crystal	functional	interface energy [J/m²]
RhPb2 on InGaAs2(001)	ML-r²SCAN	0.54
Ni2B on InAs(110)	ML-r²SCAN	1.27
ScSn2 on InAlP2(001)	ML-r²SCAN	-0.14
Er₅Ga₃/CdZnTe₂ (001) metal-semiconductor junction	ML-r²SCAN	-1.00
Pd₅In₃/zinc sulfide (110) metal-semiconductor junction	ML-r²SCAN	1.10
TiSe on 4H-SiC(000-1)	ML-r²SCAN	1.86
Y₅Ge₃/InGaP₂ (001) metal-semiconductor junction	ML-r²SCAN	-1.14
NbCr₂/zinc telluride (001) metal-semiconductor junction	ML-r²SCAN	1.04
copper disulfide/silicon (110) metal-semiconductor junction, with interfacial Pd	ML-r²SCAN	-0.46
ScAg₄/cadmium telluride (001) metal-semiconductor junction	ML-r²SCAN	0.13
Ni₄B₃/cadmium selenide (0001) metal-semiconductor junction	ML-r²SCAN	1.37
Ni3Sn4 on ZnTe(001)	ML-r²SCAN	0.87
Zr2Rh on SiGe(001)	ML-r²SCAN	-0.51
rhodium/cadmium selenide (101̄0) metal-semiconductor junction	ML-r²SCAN	1.15
YRh₂/aluminum nitride (0001̄) metal-semiconductor junction	ML-r²SCAN	1.60
yttrium monoselenide/silicon (111) metal-semiconductor junction, with interfacial Zn	ML-r²SCAN	0.27
YCu₅/silicon (111) metal-semiconductor junction	ML-r²SCAN	0.26
Ir₂Si/Ga₂AsP (001) metal-semiconductor junction	ML-r²SCAN	0.88
Ba on CdTe(001)	ML-r²SCAN	-3.89
copper dialuminide/silicon (001) metal-semiconductor junction	ML-r²SCAN	1.06
Ni₃Ge/zinc oxide (0001) metal-semiconductor junction	ML-r²SCAN	1.56
VPd₃/AlGaSb₂ (110) metal-semiconductor junction	ML-r²SCAN	-0.30
TiZn₂/aluminum nitride (0001) metal-semiconductor junction	ML-r²SCAN	1.55
ditantalum silicide/H-terminated diamond (111) metal-semiconductor junction	ML-r²SCAN	1.62
Rh₃Se₈/indium phosphide (001) metal-semiconductor junction	ML-r²SCAN	0.46
titanium silicon carbide/zinc selenide (001) metal-semiconductor junction	ML-r²SCAN	-1.39
rhenium/Ga₂AsP (110) metal-semiconductor junction	ML-r²SCAN	1.40
TiZn₂/SiGe (110) metal-semiconductor junction	ML-r²SCAN	0.58
VN on ZnO(000-1)	ML-r²SCAN	-1.00
Li on BeTe(110)	ML-r²SCAN	-3.08
vanadium diboride/silicon (001) metal-semiconductor junction, with interfacial Ge	ML-r²SCAN	1.69
Pt₂Sn₃/AlGaN₂ (0001̄) metal-semiconductor junction	ML-r²SCAN	1.99